Neural-network predictions for materials that may not exist:

Calculations on the (10-3) surface plane of monoclinic TaOCl3 (P2_1/m) (from the bulk band edges) with ML-r2SCAN yield a valence band maximum below the vacuum level of 8.3 eV.
With ML-HSE06, we obtain for the (010) surface plane of orthorhombic SiO2 (Pbcn) (from the bulk band edges) a valence band maximum below the vacuum level of 9.4 eV.
Calculations on the (010) surface plane of orthorhombic Hf3WN6 (Cmc2_1) (from the bulk band edges) with ML-r2SCAN yield a valence band maximum below the vacuum level of 6.5 eV.
Calculations on the (111) surface plane of cubic Ga3CoS6 (P-43m) (from the bulk band edges) with ML-r2SCAN+rVV10 yield a valence band maximum below the vacuum level of 6.4 eV.
With ML-r2SCAN+rVV10, we obtain for the (110) surface plane of cubic Cs2KIrCl6 (Fm-3m) (from the bulk band edges) a valence band maximum below the vacuum level of 5.8 eV.
With ML-HSE06, we obtain for the (131) surface plane of monoclinic MnSe2O5 (C2/c) (from the bulk band edges) a valence band maximum below the vacuum level of 6.1 eV.
With ML-r2SCAN, we obtain for the (10-13) surface of KCaC2N3 (P63mc) (from the bulk band edges) a valence band maximum below the vacuum level of 4.6 eV.
With ML-HSE06, we obtain for the (011) surface plane of orthorhombic Mg(N3)2 (Fddd) (from the bulk band edges) a valence band maximum below the vacuum level of 7.7 eV.